crystal; space group; system; functional; remark; result
KNb0.5Sb0.5O3/KTaO3 on KNbO3(001); -; -; an ML model of a dielectric-dependent hybrid+SOC; this method failed a lab check; conduction band step from KNb0.5Sb0.5O3 to KTaO3 -0.50 eV
SrSiN2; P21/c; point defect C_N; ML-HSE06; further charges may be stable; ε(0/+) − E_v 0.45 eV
ZnTl2Se2; Ibam; -; ML-r²SCAN+rVV10; -; average lattice thermal conductivity κ_L at 300 K without isotope scattering (Boltzmann transport equation, r2SCAN) 0.53 W/(m·K)
interface between HfNi2Ga and H-terminated diamond(001); -; -; ML-r²SCAN with HSE06 band edges; this method failed a lab check; electron barrier height 4.91 eV
interface between CuSe2 and AlP(001); -; -; ML-r²SCAN; -; interface energy per unit area 0.23 J/m2
PdMg2GeO6; R3; (13-41)-oriented surface; ML-r²SCAN; -; ionization potential 6.48 eV
zinc rhodium oxide; Fd-3m; (111)-oriented surface; ML-PBEsol; -; specific surface energy 1.82 J/m2
ZnO(10-10)/Cu2HgGeS4(001) stack; -; -; ML-r²SCAN+rVV10; this method failed a lab check; work of separation per unit area 0.88 J/m2
BeBr2; P213; -; ML-PBE0; without LO-TO splitting; highest-frequency Γ mode without LO–TO splitting 606 cm-1
MoSn2NaF8; Pc; -; ML-r²SCAN+U; -; hole mass 5.2 mₑ
amorphous BaO-ZrO2 (molar ratio 56:44); -; -; ML-r²SCAN with HSE06's shift; "a learned potential made the glass; this method failed a lab check"; predicted band gap energy by the Tauc method 4.96 eV
Zn; Fm-3m; dilute Mn solute; ML-r²SCAN; -; solution energy relative to the elemental solute -0.03 eV
Ga2V4O13; P21/c; Ga and V on each other's sites, charge: 0; ML-r²SCAN+U; -; defect formation energy E_form of a closely spaced antisite pair 1.66 eV
LiCuInI3; Cmcm; (170) surface; ML-r²SCAN; -; ionization potential 5.10 eV
interface between NiAs and AlN(10-10); -; -; ML-r²SCAN with HSE06 band edges; this method failed a lab check; electron barrier height 2.78 eV
interface between Hf5Si3 and ZnTe(110); -; -; ML-r²SCAN with HSE06 band edges; this method failed a lab check; electron barrier height 0.90 eV